Within ML-r²SCAN, (Ga,Ce)Ox-inserted amorphous SiO₂/HfO₂ (inserted cations: 75% Ga, 25% Ce) (remark: a learned potential made the glass; this method failed a lab check; the HfO2 is largely crystalline) is found to have a threshold shift of -0.109 V.
Within ML-r²SCAN, ZrAl3 in P63/mmc is found to have a formation energy of -0.45 eV per atom.
Within ML-r2SCAN+rVV10, monoclinic Rb₂LiPaSe₄ in #10 is found to have a formation energy of -1.54 eV per atom.
Os(0001) on top of Hf-ended HfB₂(0001) was studied in ML-r2SCAN+rVV10 (remark: this method failed a lab check), where its work of separation equals 5.93 J/m².
Within ML-r²SCAN, the HfO₂–Ir₃Ag interface, with 4.5 interfacial O atoms per nm² (remark: a learned potential made the glass) is found to have a unrelaxed work of separation of 2.30 J/m².
aluminum germanium silicon oxide glass (Al₀.₅₈Ge₀.₂₄Si₀.₁₈O₁.₇₁) was studied in ML-r2SCAN+rVV10 (remark: a learned potential made the glass), where its formation energy equals -2.75 eV/atom.
a tetragonal Ta₃Mn₃Cr₄HgO₂₂(110) slab in #102 (from the bulk band edges) was studied in ML-r2SCAN+U, where its ionization energy equals 6.64 eV.
titanium zirconium yttrium silicon oxide glass (Ti₀.₃₉Zr₀.₃Y₀.₁₇Si₀.₁₄O₁.₉₁₅) was studied in ML-r2SCAN+rVV10 (remark: a learned potential made the glass), where its density equals 4.45 g/cm³.
Within ML-r2SCAN+rVV10, Ir(001) on top of KBr(001) (remark: this method failed a lab check) is found to have a work of separation of 0.61 J/m².
Within ML-r2SCAN+rVV10, the (110) surface of La2CuSbS5 in Ima2 is found to have an ionization energy of 5.28 eV.
the K₀.₅Na₀.₅NbO₃–Sr₀.₅Pb₀.₅SnO₃ heterointerface, (001) orientation, at the in-plane lattice constant of K₀.₅Na₀.₅NbO₃ was studied in an ML model of a dielectric-dependent hybrid+SOC (remark: this method failed a lab check), where its electron barrier from the first layer into the second equals 0.90 eV.
Within ML-r²SCAN, monoclinic Cd₄Si₆Sn₂CN₁₂ in #9 (remark: without LO-TO splitting) is found to have a highest zone-center phonon of 1012 cm⁻¹.